In place of calculations or measurements, all entries below give a machine-learned model's estimate of what the named method would yield. Some random noise has been added.

Entry for the ScB2/Si(100) interface with an extra Fe atom between lattice sites (remark: an idealized interface): ML-estimated r2SCAN dopant segregation energy = about -2.6 eV.
The ML-estimated r2SCAN data give the best-site segregation energy (interface minus semiconductor interior) for Cl at an interstitial site where Y5Ge3 meets Si(100) (remark: an idealized interface) as -4.1 eV.
According to ML-estimated r2SCAN, the interface segregation energy for an interface between Nb3Pt and Si(110) containing one Sc atom in an interstitial position (remark: an idealized interface) equals -2.0 eV.
This section concerns the Au_i defect placed at the ZrZn-on-Ge(110) interface (remark: an idealized interface), whose bulk-to-interface transfer energy (dopant energy at the best interface site minus that in the semiconductor) in ML-estimated r2SCAN is about -2.56 eV.
Evaluating the solute segregation energy (energy with the dopant at its preferred interface site less that with it in the semiconductor) for interstitial Co at the junction of Fe and Ge(110) (remark: an idealized interface) with ML-estimated r2SCAN gives about -1.8 eV.
When the Zn_Si substitutional defect at the junction of Yb (fcc) and SiGe(100) (remark: an idealized interface) is treated with ML-estimated r2SCAN, the best-site segregation energy (interface minus semiconductor interior) is -2.5 eV.
The ML-estimated r2SCAN prediction for the best-site segregation energy of Sn on the Si sublattice at the buried interface of RuO2-covered Si(100) (remark: an idealized interface) is about -0.5 eV.
The dopant segregation energy (positive if the dopant prefers the semiconductor interior to every interface site) that ML-estimated r2SCAN assigns to an extra Ag atom between lattice sites at the junction of CuAl2 and Si(100) (remark: an idealized interface) is -1.8 eV.
In this work, the interfacial segregation energy (energy at the preferred interface site, taking the semiconductor interior as zero) for the ScTaO4/SiGe(100) interface with an interstitial Sc atom (remark: an idealized interface; a learned potential made the glass) at the ML-estimated r2SCAN level is about -4.51 eV.
[ML-estimated r2SCAN] The interface segregation energy for an interstitial N atom at the interface of Ni2Ga3 (relaxed from COD 7221118) on Ge(100) (remark: an idealized interface) is -1.59 eV.
Evaluating the best-site segregation energy for an extra O atom between lattice sites at the interface between YRh2 and Si(100) (remark: an idealized interface) with ML-estimated r2SCAN gives -0.7 eV.
At the ML-estimated r2SCAN level, the interfacial segregation energy (energy at the preferred interface site, taking the semiconductor interior as zero) for B occupying one Ge site at the interface between YC2 and Ge(111) (remark: an idealized interface) is about -0.5 eV.
For the segregation energy (energy change on moving the dopant from inside the semiconductor to its most stable interface site) of the O_i defect at the junction of PdSi (MnP type) and Ge(111) (remark: an idealized interface), ML-estimated r2SCAN yields -0.8 eV.
In ML-estimated r2SCAN, the interfacial segregation energy (energy at the preferred interface site, taking the semiconductor interior as zero) associated with one Sc atom in an interstitial position located at the Ge(111)/Ag boundary (remark: an idealized interface) is -1.6 eV.
For a system consisting of the Ni_i defect at the Mo (bcc)/Ge(110) interface (remark: an idealized interface), the ML-estimated r2SCAN bulk-to-interface transfer energy (dopant energy at the best interface site minus that in the semiconductor) is -1.9 eV.
The predicted dopant segregation energy for an interstitial W atom located at the SiGe(110)/VGe2 boundary (remark: an idealized interface), using ML-estimated r2SCAN, is -2.26 eV.
